Output of a DFT surrogate.

Cu3Au(111) on CaCO3(10−14) (calcite structure) | ML-r2SCAN+rVV10 with HSE06 band edges | electron barrier height: 3.88 eV